Estimates for ideal, clean interfaces

We ran ML-predicted r2SCAN+rVV10 on the cubic CoGa(110)/tetragonal TaNi2(001) interface and found that its W_sep is 3.92 J/m2.
We ran ML-predicted r2SCAN+rVV10 on I4/mmm Mn2Au(110) on P-6m2 NbN(10-11) and found that its W_sep is 3.03 J/m2.